Estimates for ideal, clean interfaces

crystal & functional & remark & work of separation [J/m²] \\
\hline
YIr$_{2}$(100)/Pt(110) & ML-estimated r2SCAN+rVV10 & - & 4.94 \\
Ta(110)/Ti$_{5}$Si$_{4}$(101) & ML-estimated r2SCAN+rVV10 & - & 4.22 \\
ZrRu(110)/OsSi(110) & ML-estimated r2SCAN+rVV10 & this method failed a lab check: work of separation & 4.88 \\
TiSi$_{2}$(010) (Cmcm)/Ag$_{3}$Sn(100) & ML-estimated r2SCAN+rVV10 & - & 2.06 \\
TiSi(001)/MgCl$_{2}$(0001) & ML-estimated r2SCAN+rVV10 & this method failed a lab check: work of separation & 0.41 \\
Fm-3m Ir(100) on I-42m Cu2CdSiTe4(103) & ML-estimated r2SCAN+rVV10 & this method failed a lab check: work of separation & 3.17 \\
interface between Cu(111) and Mo-terminated Mo$_{3}$Si(110) (A15 type) & ML-estimated r2SCAN+rVV10 & this method has passed no lab check, and failed one on pairs that react & 4.1 \\
TiAl(101)/Mg(10$\bar{1}$1) & ML-estimated r2SCAN+rVV10 & - & 2.09 \\